Surrogate-model predictions for possibly hypothetical materials (not first-principles results).

Crystal  Symmetry  Method  Remark  Result
amorphous Tb0.7Tm0.3O1.5 on 4H-SiC  -  ML-r2SCAN with hybrid band edges  a learned potential made the glass; this method failed a lab check; 4f levels left out  conduction-edge offset (Tb0.7Tm0.3O1.5 relative to 4H-SiC) -0.2 eV
VBr3 (vanadium bromide)  #12  ML-r2SCAN+rVV10  -  hole effective mass m_h* 5 mₑ